Estimates for ideal, clean interfaces

| Formula | Theory | Remark | W_sep [J m-2] |
|---|---|---|---|
| hexagonal Lu (0001)/tetragonal CrO₂ (100) | ML-estimated r2SCAN+rVV10 | - | 4.34 |
| tetragonal CoSn₂ (101)/cubic TaC (100) | ML-estimated r2SCAN+rVV10 | - | 1.44 |
| cubic NbRh₃ (100)/tetragonal CuAlSe₂ (101) | ML-estimated r2SCAN+rVV10 | this method failed a lab check: work of separation | 2.22 |
| cubic PrN (100)/hexagonal CdSe (112̄0) | ML-estimated r2SCAN+rVV10 | - | 0.61 |
| cubic TbHg (110)/hexagonal MnSb (101̄0) | ML-estimated r2SCAN+rVV10 | - | 2.01 |
| cubic Li (110)/cubic HfN (100) | ML-estimated r2SCAN+rVV10 | - | 1.45 |
| I4/mmm ZrAl3(001) on R-3m LaCuO2(01-12) | ML-estimated r2SCAN+rVV10 | this method failed a lab check: work of separation | 1.37 |
| Ba (110)/CoSi (110) interface | ML-estimated r2SCAN+rVV10 | this method has passed no lab check, and failed one on pairs that react | 2.17 |
| Pm-3m LaMg(111) on P6/mmm BaAg5(0001) | ML-estimated r2SCAN+rVV10 | - | 2.27 |
| P63/mmc BN(0001) on Cmcm Ca3VN3(010) | ML-estimated r2SCAN+rVV10 | - | 0.38 |
| monoclinic NbAs₂ (101̄)/hexagonal Hf₃Al₃C₅ (0001) | ML-estimated r2SCAN+rVV10 | - | 2.46 |
| Fd-3m MgCu2(110) on Pm-3m Ca3SnO(110) | ML-estimated r2SCAN+rVV10 | this method failed a lab check: work of separation | 1.83 |
| cubic KZnF₃ (100)/cubic BaSnO₃ (110) | ML-estimated r2SCAN+rVV10 | - | 1.62 |
| Pm-3m TbMg(111) on P-6m2 GaSe(0001) | ML-estimated r2SCAN+rVV10 | this method failed a lab check: work of separation | 1.6 |
| P63/mcm Nb5N6(0001) on Pm-3m MgAu(110) | ML-estimated r2SCAN+rVV10 | - | 2.04 |
| tetragonal BaS₃ (001)/cubic Li₂AgSb (100) | ML-estimated r2SCAN+rVV10 | - | 1.36 |